ML-DFT-r2SCAN predicts that Al2Fe2Ge2Pt5 (space group #58) has a Pugh's ratio B/G of 2.8. ML-r2SCAN+rVV10 shifted to the HSE06 gap gives Mg2OSe (space group Pmn21) a limiting efficiency of a 0.5-micrometre-thick solar cell based on the direct absorption spectrum of 1 %.